Estimated by a model fitted to DFT

When the first-neighbour pair formed by S on the O sublattice and a single Ga atom replacing O in wurtzite ZnO is calculated with surrogate HSE06, the defect-pair binding energy for Ga_O(+3) + S_O(0) → Ga_O–S_O(+3) is 0.49 eV.
When Re substituting for Zr in the first coordination shell of substitutional Sr on the Hf site in Hf0.5Zr0.5O2 in hafnia's polar orthorhombic form, with Hf and Zr in alternate (001) planes is calculated with ML-predicted HSE06, the binding energy (positive if they attract) (between neutral defects) is 4.93 eV.
When a complex of an iron atom occupying an yttrium site and silicon at an yttrium site in bixbyite Y2O3 is calculated with ML-HSE06 (remark: shallow levels aren't counted), the 0/-2 level relative to the VBM is 4.79 eV.
When a nitrogen atom occupying a germanium site paired with a Ni_i interstitial in diamond-cubic Ge (Fd-3m) is calculated with ML-HSE06 (remark: shallow levels aren't counted), the energy of the +1/-1 transition above the valence band top is 0.15 eV.
When the 1NN complex of a vacancy on the O sublattice with the Y-on-Al substitution in θ-Al2O3 is calculated with surrogate HSE06, the energy released by the reaction Y_Al(0) + v_O(0) → Y_Al–v_O(0) is 0.59 eV.
When a nearest-neighbor pair of a Na_i interstitial and Na replacing a Si atom in α-quartz SiO2 (P3221) is calculated with ML-estimated HSE06 (remark: shallow levels aren't counted), the location of ε(-1/-2) above the valence band edge is 3.78 eV.
We ran surrogate HSE06 on S substituting for O next to a vacant La site in rhombohedral LaAlO3 and found that its pair binding energy at total charge -1 is 2.3 eV.
When a complex of Li substituting for Hf and a Si atom occupying a Hf site in monoclinic HfO2 is calculated with estimated HSE06, the binding energy (positive if they attract) (Fermi level at mid-gap) is 1.01 eV.
We ran surrogate HSE06 on substitutional Nb on the Zr sublattice beside an In atom occupying a Zr site in monoclinic ZrO2 (remark: shallow levels aren't counted) and found that its -1/-2 thermodynamic level (from VBM) is 4.63 eV.
When I on the O site next to substitutional Sr on the In sublattice in bixbyite In2O3 (Ia-3) is calculated with ML-estimated HSE06, the binding energy with the Fermi level at mid-gap is 0.65 eV.
When Cd substituting for Ga in the first coordination shell of Hf at a site normally held by Ga in InGaZnO4 (P2/m) (an ordered alloy) is calculated with surrogate HSE06, the binding energy with pair and constituents neutral is 2.86 eV.
We ran estimated r2SCAN on the -1 state of Sb_int in CdTe (F-43m) (zinc-blende) and found that its hopping barrier for long-range diffusion is 0.69 eV.
When Cd replacing a B atom paired with interstitial C in h-BN is calculated with estimated HSE06 (remark: shallow levels aren't counted), the thermodynamic charge transition level (-1/-2) from the valence band is 4.99 eV.
When Fe replacing a Ge atom next to substitutional Na on the Ge sublattice in rutile GeO2 is calculated with ML-estimated HSE06, the binding energy (positive if they attract) (between neutral defects) is 1.28 eV.
When I_i [-1] in CaF2 (fluorite-type) is calculated with ML-predicted r2SCAN, the activation energy for migration is 0.92 eV.
We ran surrogate HSE06 on a copper interstitial beside substitutional zinc on the gallium sublattice in wurtzite GaN (P63mc) and found that its binding energy evaluated at the conduction band's bottom is 0.84 eV.
When interstitial S with charge -2 in LiTaO3 (R3c) (rhombohedral) is calculated with ML-predicted r2SCAN, the activation energy for migration is 1.25 eV.
When an interstitial Co atom immediately neighbouring N at a site normally held by O in hexagonal La2O3 (P-3m1) is calculated with ML-HSE06 (remark: shallow levels aren't counted), the +8/+7 thermodynamic level below the CBM is 4.58 eV.
We ran estimated DFT-HSE06 on a pair made of the vanadium interstitial and Ti replacing Al in zincblende AlAs (remark: shallow levels aren't counted) and found that its transition level above valence band (+3/+2) is 0.13 eV.
We ran ML-HSE06 on the Co_i-N_i pair in tetragonal SrTiO3 (I4/mcm) (remark: shallow levels aren't counted) and found that its ε(+4/+3) − E_V is 1.3 eV.
We ran estimated HSE06 on interstitial manganese diffusion in SiC (P63mc) (4H, charge +2) and found that its diffusion barrier is 2.7 eV.
We ran ML-HSE06 on substitutional Y on the Zn sublattice paired with a missing S atom in zinc-blende ZnS and found that its charge-neutral pair binding energy is 1.71 eV.
When Ta on Al's site next to a vacancy of N in wurtzite AlN is calculated with ML-predicted HSE06 (remark: shallow levels aren't counted), the +1/0 transition level relative to the CBM (downward) is 1.9 eV.
We ran ML-estimated HSE06 on a single H interstitial with Y on the Si sublattice as its nearest neighbour in β-Si3N4 (P63/m) and found that its binding energy for all-neutral constituents is 4.61 eV.